Estimates for ideal, clean interfaces

Calculations on Pbam Y4C5(100) on P-6m2 WC(10-10) with surrogate r²SCAN+rVV10 yield a work of separation of 2.27 J m⁻².
With surrogate r²SCAN+rVV10, we obtain for tetragonal BaTe<sub>3</sub>(001) deposited on tetragonal TmOI(001) a work of separation of 0.18 J m⁻².
Calculations on R-3m Pt2Te3(0001) on F-43m ZnSe(111)A with surrogate r²SCAN+rVV10 (remark: this method failed a lab check: work of separation) yield a work of separation of 0.41 J m⁻².
With surrogate r²SCAN+rVV10, we obtain for B-terminated ZrB<sub>2</sub>(0001) with a Sr(111) overlayer (remark: this method has passed no lab check, and failed one on pairs that react) a work of separation of 3.25 J m⁻².